According to ML-r2SCAN, orthorhombic Sr-Au-Pd compound Sr3Au2Pd9 (Immm, #71) has a G of 35 GPa.